Within ML-r²SCAN, the MnV₂O₇(1 1 1̄) surface in C2/c is found to have a γ_surf of 0.6 J m⁻².
the AuGa(2 1 0) surface in Pnma was studied in ML-r²SCAN, where its γ_surf equals 0.8 J m⁻².
Within ML-r²SCAN, the Sr₅Sn₃(101̄0) surface in P6₃/mcm is found to have a γ_surf of 0.6 J m⁻².
the Sr₂Ca₂MnTeGe₂O₁₂(1 1̄ 0) surface in P1 was studied in ML-r²SCAN, where its γ_surf equals 1.1 J m⁻².
the Pd₃InGe₂(0001) surface in P6/mmm was studied in ML-r²SCAN, where its γ_surf equals 1.0 J m⁻².
Within ML-r²SCAN, the AlSiTe₃(0001) surface in P3̄1m is found to have a γ_surf of 0.0 J m⁻².
Within ML-r²SCAN, the PbBiO₂Br(1 1 0) surface in Cmcm is found to have a γ_surf of 0.4 J m⁻².
Within ML-r2SCAN+rVV10, the (011) surface of In3GaS4 in Pm is found to have a γ_surf of 0.6 J m⁻².
the Rb₂LaPd₂Si₂H₁₀(0 0 1) surface in I2₁2₁2₁ was studied in ML-r²SCAN, where its γ_surf equals 0.3 J m⁻².
the MgAgAl(0 0 1) surface in Pnma was studied in ML-r²SCAN, where its γ_surf equals 1.0 J m⁻².
The (100) surface of Ge3As3P in I213 was studied in ML-r2SCAN+rVV10, where its γ_surf equals 0.7 J m⁻².
the Ti₄AlN₂(1 1 0) surface in Cmcm was studied in ML-r²SCAN, where its γ_surf equals 2.2 J m⁻².
the MgZr₄P₅W₃N₅(022̄1) surface in R3m was studied in ML-r²SCAN, where its γ_surf equals 1.7 J m⁻².
Within ML-r2SCAN+rVV10, the Y₂NICl₂(0 0 1) surface in C2/m is found to have a γ_surf of 0.1 J m⁻².
The (111) surface of Y2ZrTiO7 in C2/m was studied in ML-r²SCAN, where its γ_surf equals 1.0 J m⁻².
the SrPtZn₄(2 1 0) surface in Pmma was studied in ML-r²SCAN, where its γ_surf equals 0.9 J m⁻².
Within ML-r²SCAN, the Hf₂B₂N(011̄8) surface in R3̄m is found to have a γ_surf of 2.6 J m⁻².
Within ML-r²SCAN, the (11-1) surface of Cs12Hg11SnBi12Se36 in Cm is found to have a γ_surf of 0.2 J m⁻².
The (0001) surface of Cu6AuAl in P-6m2 was studied in ML-r²SCAN, where its γ_surf equals 1.4 J m⁻².
The (100) surface of Zr3Ba3O in Fd-3m was studied in ML-r²SCAN, where its γ_surf equals 0.4 J m⁻².
Within ML-r²SCAN, the CdGeO₃(0 1 0) surface in P1̄ is found to have a γ_surf of 0.7 J m⁻².
Within ML-r2SCAN+rVV10, the (20-3) surface of As8Te in C2/m is found to have a γ_surf of 0.2 J m⁻².
the TiAg₄SnHg₂Se₈(1 1 2) surface in I4̄ was studied in ML-r2SCAN+rVV10, where its γ_surf equals 0.4 J m⁻².
the KCeSiS₄(0 0 1) surface in P2₁/m was studied in ML-r2SCAN+rVV10, where its γ_surf equals 0.3 J m⁻².
the Ca₅Sb₂O₂(1 1 0) surface in Ima2 was studied in ML-r2SCAN+rVV10, where its γ_surf equals 0.9 J m⁻².
Within ML-r2SCAN+rVV10, the Cr₂SnTe(3 2 1) surface in I4̄2d is found to have a γ_surf of 0.7 J m⁻².
Within ML-r²SCAN, the ZnCl₂(1 1 1) surface in Fd3̄m is found to have a γ_surf of 0.1 J m⁻².
Within ML-r2SCAN+rVV10, the LaTh₅As₂C₃(2 1 1) surface in Pbcm is found to have a γ_surf of 1.3 J m⁻².
Within ML-r²SCAN, the Sc₂HfVO₆(011̄2) surface in R3 is found to have a γ_surf of 1.4 J m⁻².
the NdPt₃(1 0 0) surface in Pm3̄m was studied in ML-r²SCAN, where its γ_surf equals 1.7 J m⁻².
Within ML-r2SCAN+rVV10, the ordered Cs₀.₄Na₀.₆I(1 0 1̄) surface in C2/m is found to have a γ_surf of 0.2 J m⁻².
Within ML-r2SCAN+rVV10, the BaZnSe₂(0 1 0) surface in Cmcm is found to have a γ_surf of 0.5 J m⁻².